monostrontium ruthenate(11-1) (P2$_{1}$/m, #11) (from the bulk band edges) was studied in ML-r2SCAN, where its ionization energy equals 4.41 eV.
Within ML-r2SCAN, the (010) surface of Cu2HgO4 (Pbcm) (from the bulk band edges) is found to have an ionization energy of 6.70 eV.
Within ML-HSE06, CrH$_{16}$C$_{8}$O$_{2}$Cl$_{2}$(010) (P-1, #2) (from the bulk band edges) is found to have an ionization energy of 4.33 eV.
The (0001) surface of BaMg2Sb2 (P-3m1) (from the bulk band edges) was studied in ML-HSE06, where its ionization energy equals 4.19 eV.
Within ML-r2SCAN, ScAl$_{3}$TeO$_{9}$(001) (P-42$_{1}$m, #113) (from the bulk band edges) is found to have an ionization energy of 6.38 eV.
ZnAuF$_{3}$(021) (Cmcm, #63) (from the bulk band edges) was studied in ML-r2SCAN+rVV10, where its ionization energy equals 6.57 eV.
Within ML-HSE06, the (01-15) surface of Ac2CS (R-3m) (from the bulk band edges) is found to have an ionization energy of 3.08 eV.
CdAl$_{3}$SnAs$_{5}$(110) (C222, #21) (from the bulk band edges) was studied in ML-r2SCAN+rVV10, where its ionization energy equals 5.25 eV.
strontium orthogermanate(001) (P2$_{1}$/c, #14) (from the bulk band edges) was studied in ML-r2SCAN, where its ionization energy equals 4.72 eV.
The (101) surface of strontium chromate(VI) (I4$_{1}$/a, #88) (from the bulk band edges) was studied in ML-r2SCAN, where its ionization energy equals 5.99 eV.
Within ML-r2SCAN, Sc$_{2}$SeO$_{6}$(10-10) (P321, #150) (from the bulk band edges) is found to have an ionization energy of 8.20 eV.
Within ML-HSE06, Li$_{6}$CoCl$_{8}$(111) (Fm-3m, #225) (from the bulk band edges) is found to have an ionization energy of 7.46 eV.
Ag$_{15}$CuTa$_{15}$NbO$_{48}$(14-50) (R3, #146) (from the bulk band edges) was studied in ML-r2SCAN, where its ionization energy equals 5.53 eV.
Within ML-HSE06, Ruddlesden–Popper Ba$_{3}$Zr$_{2}$O$_{7}$(001) (from the bulk band edges) is found to have an ionization energy of 4.68 eV.
Within ML-r2SCAN+U, HfTaO$_{4}$(010) (C2/m, #12) (from the bulk band edges) is found to have an ionization energy of 3.57 eV.
Within ML-HSE06, the (11-20) surface of CuSiO3 (R-3) (from the bulk band edges) is found to have an ionization energy of 9.11 eV.
Within ML-HSE06, the (010) surface of Cs2KNpO5 (Immm) (from the bulk band edges) is found to have an ionization energy of 4.42 eV.
The (42-3) surface of RbH2S3 (C2) (from the bulk band edges) was studied in ML-HSE06, where its ionization energy equals 5.40 eV.
CsNdTe$_{2}$(0001) (R-3m, #166) (from the bulk band edges) was studied in ML-r2SCAN (remark: 4f levels left out), where its ionization energy equals 1.81 eV.
RbNS$_{2}$O$_{4}$F$_{2}$(001) (P2$_{1}$/c, #14) (from the bulk band edges) was studied in ML-HSE06, where its ionization energy equals 8.90 eV.
Within ML-HSE06, CaN$_{10}$(110) (Cmc2$_{1}$, #36) (from the bulk band edges) is found to have an ionization energy of 7.52 eV.
Within ML-HSE06, antimony(V) fluoride(110) (C2/c, #15) (from the bulk band edges) is found to have an ionization energy of 12.06 eV.
LaSc$_{2}$Al$_{3}$Ga$_{6}$O$_{18}$(01-1) (P1, #1) (from the bulk band edges) was studied in ML-HSE06, where its ionization energy equals 8.04 eV.
In$_{3}$GaSb$_{4}$(112) (I-42m, #121) (from the bulk band edges) was studied in ML-r2SCAN+rVV10, where its ionization energy equals 4.67 eV.